Surrogate-model predictions

Formula  Symmetry  Case  Method  Remark  Result
monoclinic HfO2  -  Mn on the Hf sublattice with one In atom in place of a host Hf atom as its nearest neighbour  ML-HSE06  shallow levels aren't counted  (+1/0) level measured from the valence band maximum 0.75 eV
4H-SiC  P63mc  Ba on C's site next to Nb on Si's site  ML-estimated HSE06  shallow levels aren't counted  0/-1 level relative to the VBM 1.91 eV
wurtzite AlN  P63mc  Ga substituting for N next to an Al vacancy  ML-estimated HSE06  shallow levels aren't counted  -2/-3 level, VBM-referenced 4.49 eV